Estimates from a network trained on simulations for materials that may not exist (not calculations)

crystal  method  remark  electron barrier from the first layer into the second [eV]
interface of In0.625Ga0.375As0.6875P0.3125 with In0.25Al0.0625Ga0.6875As0.1875Sb0.8125, pseudomorphic on GaSb(001)  ML-HSE06 + spin-orbit coupling  this method failed a lab check  0.5
interface of AlAs0.5P0.5 with In0.125Al0.875As, pseudomorphic on GaAs0.9375Sb0.0625(001)  ML-HSE06 + spin-orbit coupling  this method failed a lab check  0.3
interface of In0.875Ga0.125As with In0.375Ga0.625Sb, pseudomorphic on In0.625Al0.375Sb(001)  ML-HSE06 + spin-orbit coupling  this method failed a lab check  0.7
In0.9375Ga0.0625As/Al0.75Ga0.25As0.0625Sb0.9375 on InP(001)  ML-HSE06 + spin-orbit coupling  this method failed a lab check  1.1
GaAs0.0625Sb0.9375/InAs0.25P0.75 on InP(110)  ML-HSE06 + spin-orbit coupling  this method failed a lab check  -0.5
interface of GaAs0.25Sb0.75 with Zn0.1875Cd0.8125Se0.375Te0.625, pseudomorphic on GaSb(001)  ML-HSE06 + spin-orbit coupling  this method failed a lab check  0.1
interface of AlN0.9375Sb0.0625 with In0.25Ga0.75As0.5625Sb0.4375, pseudomorphic on InP(001)  ML-HSE06 + spin-orbit coupling  this method failed a lab check  -0.9
interface of In0.5Ga0.5P with Al0.0625Ga0.9375As0.625P0.375, pseudomorphic on In0.0625Al0.9375P(001)  ML-HSE06 + spin-orbit coupling  this method failed a lab check  0.1
ZnO/Al0.5625Ga0.4375N on ZnO(0001)  ML-HSE06 + spin-orbit coupling  this method failed a lab check  1.0
interface of In0.25Ga0.75As0.6875P0.3125 with Al0.375Ga0.625As0.75P0.25, pseudomorphic on GaAs(001)  ML-HSE06 + spin-orbit coupling  this method failed a lab check  0.4
interface of GaAs0.0625Sb0.9375 with InSb, pseudomorphic on InSb(110)  ML-HSE06 + spin-orbit coupling  this method failed a lab check  0.4
Hg0.625Cd0.375Se0.3125Te0.6875/MgTe on CdTe(001)  ML-HSE06 + spin-orbit coupling  this method failed a lab check  1.7
interface of Al0.9375Ga0.0625As0.375Sb0.625 with In0.1875Al0.3125Ga0.5As0.125Sb0.875, pseudomorphic on GaSb(001)  ML-HSE06 + spin-orbit coupling  this method failed a lab check  -0.1
interface of GaAs0.375Sb0.625 with Hg0.5Cd0.5S0.6875Se0.3125, pseudomorphic on In0.625Al0.375As(001)  ML-HSE06 + spin-orbit coupling  this method failed a lab check  -0.9
AlAs0.6875Sb0.3125/AlP0.375Sb0.625 on InP(110)  ML-HSE06 + spin-orbit coupling  this method failed a lab check  -0.1
interface of In0.3125Ga0.6875As with In0.625Al0.375As, pseudomorphic on GaAs(001)  ML-HSE06 + spin-orbit coupling  this method failed a lab check  0.2
interface of Zn0.6875Cd0.3125Se with Al0.5625Ga0.4375As0.4375Sb0.5625, pseudomorphic on InP(110)  ML-HSE06 + spin-orbit coupling  this method failed a lab check  0.8
interface of Ge with GaAs0.5625P0.4375, pseudomorphic on In0.9375Ga0.0625P(001)  ML-HSE06 + spin-orbit coupling  this method failed a lab check  0.3
interface of In0.625Al0.375As with In0.75Al0.25As, pseudomorphic on InP(001)  ML-HSE06 + spin-orbit coupling  this method failed a lab check  -0.2
interface of In0.0625Ga0.9375As0.4375P0.5625 with GaAs, pseudomorphic on GaAs(001)  ML-HSE06 + spin-orbit coupling  this method failed a lab check  -0.2
interface of InP with In0.3125Al0.1875Ga0.5As, pseudomorphic on In0.25Ga0.75As(001)  ML-HSE06 + spin-orbit coupling  this method failed a lab check  0.0
interface of In0.0625Al0.8125Ga0.125N with Al0.4375Ga0.5625N, pseudomorphic on In0.0625Al0.9375N(10−10)  ML-HSE06 + spin-orbit coupling  this method failed a lab check  -0.2
GaAs0.5Sb0.5/AlP on GaSb(001)  ML-HSE06 + spin-orbit coupling  this method failed a lab check  0.0
interface of In0.25Ga0.75P with Zn0.625Cd0.375S0.5Se0.5, pseudomorphic on In0.25Al0.75As(001)  ML-HSE06 + spin-orbit coupling  this method failed a lab check  -0.3